Predictions of a model fitted to DFT for real and hypothetical materials (not calculations).

Calculations on Na2O(110) with a ScPt3(110) overlayer with ML-r2SCAN+rVV10 with HSE06 band edges (remark: this method failed a lab check) yield an n-type Schottky barrier height of 0.54 eV.

With ML-r2SCAN+rVV10, we obtain for Cu(001)/Mo-terminated MoC(0001) (tungsten carbide type) (remark: this method failed a lab check) a work of separation (WoS) of 4.02 J/m².

Calculations on In0.75Al0.25P0.9375Sb0.0625/CdS on InP(001) with ML-HSE06+SOC (remark: this method failed a lab check) yield an E_c(CdS) - E_c(In0.75Al0.25P0.9375Sb0.0625) of -0.51 eV.

Calculations on the interface of Ba0.5Sr0.5Sn0.25Ge0.75O3 with La0.5Bi0.5LuO3, strained to KNbO3 (001) with an ML model of a dielectric-dependent hybrid+SOC (remark: this method failed a lab check) yield an E_c(La0.5Bi0.5LuO3) - E_c(Ba0.5Sr0.5Sn0.25Ge0.75O3) of 2.84 eV.

With ML-r2SCAN+rVV10, we obtain for N38Si36H26 glass (2.284 g/cc) (remark: a learned potential made the glass) a formation energy per atom (E_form) of -0.69 eV/atom.

Calculations on the interface of AlGaP (Al content 50%) with InAlAs (In content 31.25%), strained to GaAs0.1875P0.8125 (110) with ML-HSE06+SOC (remark: this method failed a lab check) yield an E_c(In0.3125Al0.6875As) - E_c(Al0.5Ga0.5P) of -0.34 eV.

With an ML model of the study of adsorption in HSE06+D4 (starting from r2SCAN's structures), we obtain for the (001) surface of CaFe2Pt10 (Cmcm) an adsorption energy E_ads of OH calculated using HSE06 with the D4 dispersion correction of -0.37 eV.

With ML-r2SCAN+rVV10 with HSE06 band edges, we obtain for cubic ZrO2(110) covered by Cu3TaS4(110) an E_v(Cu3TaS4) - E_v(ZrO2) of 1.89 eV.

With ML-DFT-HSE06, we obtain for an Ir(Sn) center in calcium iridium tin oxide Ca2IrSnO6 (P2_1/c) (remark: further charges may be stable) a (0/-) level relative to the valence band maximum of 1.19 eV.

Calculations on the calcium tin oxide CaSnO3 (Pca2_1) with ML-DFT-r2SCAN yield a high-frequency dielectric constant of 3.86.

Calculations on the HgCdSi2As4(100) surface (I-4) (from the bulk band edges) with ML-DFT-HSE06 yield an ionization energy of 5.27 eV.

With ML-DFT-HSE06, we obtain for the holmium niobium oxide HoNbO3 (Ima2) (remark: 4f levels left out) a predicted VBM–CBM gap of 2.27 eV.

With ML-DFT-r2SCAN, we obtain for the MgBAsO5(010) surface (P2_1/c) an ionization energy of 7.66 eV.

With ML-DFT-r2SCAN, we obtain for the (103) surface of AgGa2 (Imma) a specific surface energy of 0.60 J/m².

With ML-DFT-r2SCAN, we obtain for the CH7N5O3(-111) surface (P-1) an ionization energy of 6.28 eV.

Calculations on a Hf2Cu contact to 6H-SiC(000-1) with ML-DFT-r2SCAN yield a γ_int of 0.91 J/m².

Calculations on NiAl(110)/MgCO3(10−14) (calcite type) with ML-r2SCAN+rVV10 (remark: this method failed a lab check) yield a work of separation (WoS) of 0.41 J/m².

Calculations on Ga5As13Se82 glass with ML-DFT-HSE06 (remark: a learned potential made the glass) yield a predicted electronic band gap ignoring tail states of 2.04 eV.

Calculations on AlGaAs2(100) [zincblende (110)] with a CuTe(001) overlayer with ML-r2SCAN+rVV10 with HSE06 band edges (remark: this method failed a lab check) yield an n-type Schottky barrier height of 1.19 eV.

With ML-DFT-r2SCAN, we obtain for the dilute limit of As doping in body-centered cubic Nb a solution enthalpy referenced to the pure solute element of -1.24 eV.

Calculations on the thulium scandium indium selenide Tm3Sc8In21Se48 (P2_1/m) with ML-DFT-r2SCAN (remark: without LO-TO splitting) yield a highest Γ-point phonon frequency of 279 cm⁻¹.

With ML-DFT-r2SCAN, we obtain for non-crystalline Co67Ti30Sr3 (remark: a learned potential made the glass) a gravimetric density of 7.18 g/cm^3.

With ML-DFT-r2SCAN, we obtain for La4Y2Ga2Ni4Te3 (Pmmm) a shear modulus of elasticity of 29.3 GPa.

With ML-r2SCAN+rVV10, we obtain for (La2O3)0.61(Ga2O3)0.39 glass (remark: a learned potential made the glass) a gravimetric density of 5.87 g/cm^3.

With ML-DFT-r2SCAN, we obtain for Pt in Au at 550 K a free energy change per solute atom on segregation from the bulk to grain boundaries of -0.06 eV.

With ML-DFT-r2SCAN, we obtain for the titanium tantalum tin carbide Ti8Ta4Sn5C8 (P-6m2) a bulk modulus B_0 of 169 GPa.

With ML-r2SCAN+rVV10 with HSE06 band edges, we obtain for AgCuS(010) with a MnIr(112) overlayer (remark: this method failed a lab check) an n-type Schottky barrier height of 0.63 eV.

Calculations on β-Al0.25Ga1.75O3/β-Al1.25In0.25Ga0.5O3 on β-AlGaO3(010) with an ML model of a dielectric-dependent hybrid+SOC (remark: this method failed a lab check) yield an E_v(β-Al0.25Ga1.75O3) - E_v(β-Al1.25In0.25Ga0.5O3) of 0.17 eV.

Calculations on Be7SiN6 (P-4m2) with ML-DFT-r2SCAN yield an average electron effective mass of 0.48 m_e.

With ML-r2SCAN with HSE06 band edges, we obtain for a Hf3Si2 contact to 4H-SiC(0001) (remark: this method failed a lab check) an n-type Schottky barrier height of 0.94 eV.

Calculations on perovskite PrCrO3 with ML-r2SCAN+U, with HSE06's ε∞ yield an ε_s of 18.0.

With ML-DFT-r2SCAN, we obtain for amorphous SiO2/HfO2 with an oxide layer of 75% Ac and 25% W (remark: a learned potential made the glass; this method failed a lab check; the HfO2 is largely crystalline) a threshold voltage shift ΔV_th of -0.513 V.